Estimates for ideal, clean interfaces

* cubic BaMoO₃(100) on B2 TmTl(110): estimated r2SCAN+rVV10 work per unit area to separate the interface into two free surfaces 2.76 J/m2
* cubic Ir(111) on cubic SrPd₂(111): estimated r2SCAN+rVV10 work per unit area to separate the interface into two free surfaces 3 J/m2
* fcc Cu(100) on orthorhombic Bi₂SiO₅(110): estimated r2SCAN+rVV10 (remark: this method failed a lab check: work of separation) work per unit area to separate the interface into two free surfaces 1.06 J/m2
* γ-Ni(110) on t-ZrO₂(001): estimated r2SCAN+rVV10 (remark: this method failed a lab check: work of separation) work per unit area to separate the interface into two free surfaces 1.77 J/m2
* cubic Fe(100) on 1:2 ordered perovskite Ba₃MgNb₂O₉(0001): estimated r2SCAN+rVV10 (remark: this method failed a lab check: work of separation) work per unit area to separate the interface into two free surfaces 0.96 J/m2
* cubic PrB₆(111) on trigonal Se(10-10): estimated r2SCAN+rVV10 (remark: this method failed a lab check: work of separation) work per unit area to separate the interface into two free surfaces 0.81 J/m2
* cubic LaNi₂(100) on cubic LaS(100): estimated r2SCAN+rVV10 work per unit area to separate the interface into two free surfaces 1.5 J/m2
* Pm-3m BaNbO3(110) on Pnma SrV2O6(001): estimated r2SCAN+rVV10 (remark: this method failed a lab check: work of separation) work per unit area to separate the interface into two free surfaces 1.22 J/m2